Surrogate-model predictions

BeTe(100) on AlAs(100) was studied in ML-predicted r²SCAN+rVV10, where its work of separation equals 2 J/m².